Machine-learning estimates, not calculations

polar orthorhombic HfO2, C at a site normally held by Hf paired with substitutional Ta on the Hf site at nearest-neighbour distance by ML-estimated HSE06 -> E_B (neutral) 1 eV
4H-SiC [P63mc], interstitial Cl next to interstitial F by estimated HSE06 -> binding energy (positive if they attract) (Cl_i(+1) + F_i(-1) → Cl_i–F_i(0)) 1.23 eV